{"compound": "Zr₄AsSi₄", "space_group": "Pnma, orthorhombic", "method": "ML-DFT-r2SCAN", "predicted VBM–CBM gap [eV]": 0.0}
{"compound": "Pbcm PbO(100) on Fm-3m PbSe(110)", "method": "ML-r2SCAN+rVV10", "remark": "this method failed a lab check", "ideal work of separation [J/m²]": 0.3}
{"compound": "LaY₂GaC", "space_group": "P6₃mc, hexagonal", "method": "ML-DFT-r2SCAN", "predicted VBM–CBM gap [eV]": 0.0}
{"compound": "AuHfO₃", "space_group": "Pmmm, orthorhombic", "method": "ML-DFT-r2SCAN", "ΔH_f [eV per atom]": -2.2}
{"compound": "In₀.₀₆₂₅Ga₀.₉₃₇₅As/GaAs₀.₆₈₇₅P₀.₃₁₂₅ interface, (001) orientation, at the in-plane lattice constant of GaAs", "method": "ML-HSE06+SOC", "remark": "this method failed a lab check", "conduction band discontinuity ΔE_c (positive if higher in the second layer) [eV]": 0.3}
{"compound": "Bi2Te3", "space_group": "C2/m", "system": "Gd on Bi's site, in the growth that favours it most", "method": "ML-r2SCAN+rVV10 with HSE06 band edges", "remark": "further charges may be stable", "formation energy with the Fermi level at midgap [eV]": 0.2}
{"compound": "ScSbSe₃", "space_group": "P2₁/m, monoclinic", "system": "N-for-Se substitution", "method": "ML-DFT-HSE06", "remark": "further charges may be stable", "acceptor ionization energy (0/−) [eV]": 0.0}
{"compound": "amorphous Si33Ge15S52", "method": "an ML model of a learned potential", "density [g/cm^3]": 2.1}
{"compound": "GaSb/CdSe interface, (001) orientation, at the in-plane lattice constant of ZnTe", "method": "ML-HSE06+SOC", "remark": "this method failed a lab check", "conduction band discontinuity ΔE_c (positive if higher in the second layer) [eV]": -0.7}
{"compound": "RaAgO₂", "space_group": "P4/mmm, tetragonal", "system": "(201) surface plane", "method": "ML-DFT-r2SCAN", "WF [eV]": 3.8}
{"compound": "Sc₅Sn₃/GaSb(100) contact", "method": "ML-r2SCAN with HSE06 band edges", "remark": "this method failed a lab check", "electron barrier height [eV]": 0.2}
{"compound": "ordered Zr₀.₂₅Ti₁.₇₅Ir₁₇", "space_group": "Pmm2, orthorhombic", "method": "ML-DFT-r2SCAN", "modulus of rigidity (G) [GPa]": 207}